Surrogate-model predictions

| Formula | Functional | Remark | W_sep [J/m²] |
|---|---|---|---|
| Ca-terminated orthorhombic perovskite-structured calcium zirconate (010)–lanthanum (111) interface | estimated r2SCAN+rVV10 | this method failed a lab check: a work of adhesion's change between two substrates | 1.29 |
| NbIr3 (110)/ilmenite-type calcium stannate (0001) interface | estimated r2SCAN+rVV10 | this method failed a lab check: work of separation | 1.28 |
| LaGa2 (10-11)/iron (100) interface | estimated r2SCAN+rVV10 | - | 2.8 |
| molybdenum mononitride (10-10)/Ni3Ge (100) interface | estimated r2SCAN+rVV10 | - | 4.36 |
| tantalum digermanide (10-11)/ZrPtGe (101) interface | estimated r2SCAN+rVV10 | - | 2.8 |
| copper gallium sulfide (101)/orthorhombic calcium stannate (001) interface | estimated r2SCAN+rVV10 | - | 1.32 |
| P6/mmm YB2(10-10) on Pnma Ni2Si(001) | estimated r2SCAN+rVV10 | - | 4.81 |
| ZrPtGe (001)/tantalum (110) interface | estimated r2SCAN+rVV10 | - | 4.14 |
| ZrRu (100)/Ti2InN (0001) interface | estimated r2SCAN+rVV10 | - | 5.31 |
| lanthanum zirconate (110)/Sr3BiN (110) interface | estimated r2SCAN+rVV10 | - | 0.82 |
| gold(I) bromide (001)/zinc chloride (100) interface | estimated r2SCAN+rVV10 | - | 0.21 |
| terbium monotelluride (100)/hafnium diboride (11-20) interface | estimated r2SCAN+rVV10 | - | 1.87 |
| magnesium (0001)/zirconium diselenide (0001) interface | estimated r2SCAN+rVV10 | this method failed a lab check: work of separation | 0.69 |
| NbIr3 (100)/strontium sulfide (100) interface | estimated r2SCAN+rVV10 | this method failed a lab check: work of separation | 1.55 |
| Hf-terminated aluminium diboride-structured hafnium diboride (0001)–cobalt (0001) interface | estimated r2SCAN+rVV10 | this method has passed no lab check, and failed one on pairs that react | 5.18 |
| RbLaS2 (0001)/rhombohedral gallium oxide (0001) interface | estimated r2SCAN+rVV10 | - | 0.48 |
| TmMg (100)/t-ZrO2 (101) interface | estimated r2SCAN+rVV10 | this method failed a lab check: work of separation | 1.94 |
| TiRe (100)/platinum diselenide (0001) interface | estimated r2SCAN+rVV10 | - | 2.57 |
| yttrium dodecaboride (110)/silver oxide (110) interface | estimated r2SCAN+rVV10 | this method failed a lab check: work of separation | 2.52 |
| Ti5Si4 (001)/Ti3AlC (100) interface | estimated r2SCAN+rVV10 | - | 3.64 |
| lanthanum oxyfluoride (101)/magnesium germanide (110) interface | estimated r2SCAN+rVV10 | - | 0.92 |
| chromium tetraboride (100)/erbium (0001) interface | estimated r2SCAN+rVV10 | - | 4.79 |
| nickel nitride (10-11)/molybdenum disilicide (101) interface | estimated r2SCAN+rVV10 | - | 5.25 |
| Pm-3m NiAl(110) on I-42d SiO2(001) | estimated r2SCAN+rVV10 | this method failed a lab check: work of separation | 1.85 |